Surrogate-model predictions

## Fm-3m Rh(100) on I-42m Cu2CdSnS4(001)
ML-r2SCAN+rVV10 results
remark: this method failed a lab check: work of separation
W_sep: 2.37 J/m^2

## VIr3 (110)/orthorhombic CaSnO3 (010)
ML-r2SCAN+rVV10 results
remark: this method failed a lab check: work of separation
W_sep: 2.96 J/m^2

## Al(001) on LaPO4(010) (monazite structure)
ML-r2SCAN+rVV10 results
remark: this method failed a lab check: a work of adhesion's change between two substrates
W_sep: 0.48 J/m^2

## MgTe2O5 (001)/BaF2 (111)
ML-r2SCAN+rVV10 results
W_sep: 0.21 J/m^2

## P6/mmm MgB2(0001) on R-3m KSmS2(0001)
ML-r2SCAN+rVV10 results
remark: this method failed a lab check: work of separation
W_sep: 0.51 J/m^2

## V (110)/Pt3Ge2 (001)
ML-r2SCAN+rVV10 results
W_sep: 3.78 J/m^2

## Co2Si (001)/TiO2 (101) [P42/mnm]
ML-r2SCAN+rVV10 results
remark: this method failed a lab check: work of separation
W_sep: 1.66 J/m^2

## Cu (111)/Ta2Ni (110)
ML-r2SCAN+rVV10 results
W_sep: 4.61 J/m^2

## Ir (100)/YB12 (111)
ML-r2SCAN+rVV10 results
W_sep: 5.83 J/m^2

## YbIn (110)/HgIn (11-20)
ML-r2SCAN+rVV10 results
W_sep: 1.66 J/m^2

## PdS (101)/YNiSb (110)
ML-r2SCAN+rVV10 results
W_sep: 2.42 J/m^2

## TiC (100)/NbAu2 (10-10)
ML-r2SCAN+rVV10 results
W_sep: 3.32 J/m^2

## Fe(110) on SrMoO4(001) (scheelite structure)
ML-r2SCAN+rVV10 results
remark: this method failed a lab check: a work of adhesion's change between two substrates
W_sep: 1.18 J/m^2

## NbAu2 (11-20)/YGe (001)
ML-r2SCAN+rVV10 results
W_sep: 2.6 J/m^2

## Nb3Si (100)/TaNi3 (001)
ML-r2SCAN+rVV10 results
W_sep: 4.28 J/m^2

## Cmcm FeAl6(001) on C2/m ZnV2O6(201)
ML-r2SCAN+rVV10 results
remark: this method failed a lab check: work of separation
W_sep: 2.66 J/m^2

## MoN (11-20)/Pt (111)
ML-r2SCAN+rVV10 results
W_sep: 3.89 J/m^2

## Ca2V2O7 (001)/Ge2ON2 (010)
ML-r2SCAN+rVV10 results
W_sep: 1.3 J/m^2

## Cmcm YSi(010) on Pmn21 Cu3PSe4(010)
ML-r2SCAN+rVV10 results
remark: this method failed a lab check: work of separation
W_sep: 2.28 J/m^2

## NiTe2 (0001)/Si (111)
ML-r2SCAN+rVV10 results
remark: this method failed a lab check: work of separation
W_sep: 1.7 J/m^2

## SrCN2 (01-12)/MgAl2O4 (110)
ML-r2SCAN+rVV10 results
W_sep: 1.14 J/m^2

## YCo5 (11-21)/Ni3Se2 (01-12)
ML-r2SCAN+rVV10 results
W_sep: 1.98 J/m^2

## AlSb (111)B/Al5C3N (0001)
ML-r2SCAN+rVV10 results
W_sep: 0.8 J/m^2

## Gd2BiO2 (001)/BeO (10-10)
ML-r2SCAN+rVV10 results
remark: this method failed a lab check: work of separation
W_sep: 1.56 J/m^2